Output of a DFT surrogate for known or invented materials.

Calculations on β-(AlₓGa₁₋ₓ)₂O₃ (x = 0.125)/β-Ga₂O₃ (substrate: β-Al₁.₅In₀.₂₅Ga₀.₂₅O₃(001)) with an ML model of a dielectric-dependent hybrid + spin-orbit coupling (remark: this method failed a lab check) yield an electron barrier from β-Al₀.₂₅Ga₁.₇₅O₃ into β-Ga₂O₃ of -0.20 eV.